Nb3Pb on BAs(001) by ML-r2SCAN -> interface energy E_int 0.63 J m-2
VPt3 on ZnO(000-1) by ML-r2SCAN -> interface energy E_int 1.13 J m-2
Nb5Si3 on CdTe(001) by ML-r2SCAN -> interface energy E_int 1.13 J m-2
Nb3Au2 on α-Ga2O3(0001) by ML-r2SCAN -> interface energy E_int -0.78 J m-2
ErH2 on Si(110), with interfacial Cl by ML-r2SCAN -> interface energy E_int 0.05 J m-2
ScAl3 on 6H-SiC(000-1) by ML-r2SCAN -> interface energy E_int 1.61 J m-2
Sm on SiGe(001) by ML-r2SCAN -> interface energy E_int -2.38 J m-2
PdSb on Ge(110) by ML-r2SCAN -> interface energy E_int 0.57 J m-2
ZrZn on AlGaAs2(001) by ML-r2SCAN -> interface energy E_int -0.04 J m-2
ZrRuSi on InAs(110) by ML-r2SCAN -> interface energy E_int 0.77 J m-2
ZrOs on N-terminated diamond(111) by ML-r2SCAN -> interface energy E_int 3.94 J m-2
Au2Pb on ZnTe(110) by ML-r2SCAN -> interface energy E_int 0.39 J m-2
W2B on Ga2AsP(110) by ML-r2SCAN -> interface energy E_int 1.91 J m-2
Yb on H-terminated diamond(110) by ML-r2SCAN -> interface energy E_int 0.03 J m-2
Mo3Si on 3C-SiC(001) by ML-r2SCAN -> interface energy E_int 2.45 J m-2
BePd on H-terminated diamond(111) by ML-r2SCAN -> interface energy E_int 0.40 J m-2
LaIr5 on AlGaAs2(001) by ML-r2SCAN -> interface energy E_int -0.48 J m-2
Ta2Ni on AlGaN2(10-10) by ML-r2SCAN -> interface energy E_int 1.21 J m-2
Mo2C on Si(110), with interfacial Zr by ML-r2SCAN -> interface energy E_int 0.60 J m-2
V3Si on ZnO(10-10) by ML-r2SCAN -> interface energy E_int 0.60 J m-2
YGe on AlN(0001) by ML-r2SCAN -> interface energy E_int 1.77 J m-2
RuSb on ZnO(0001) by ML-r2SCAN -> interface energy E_int 1.19 J m-2
ErBi on Si(111) by ML-r2SCAN -> interface energy E_int 0.59 J m-2
Ta2Co on InGaP2(001) by ML-r2SCAN -> interface energy E_int 0.19 J m-2